Rough figures, taken from calculations and perturbed at random

approximate HSE run on monoclinic gallium sesquioxide, zinc-on-gallium substitution paired with a silicon-on-gallium substitution finished: binding energy Eb ((Si_Ga-Zn_Ga)^× from Si_Ga^• + Zn_Ga′, positive = bound) = 0.75 eV